formula  symmetry  method  room-temperature resistivity [uOhm cm]
SnMn2Ge  Cmcm  ML-DFT (r2SCAN)  43.4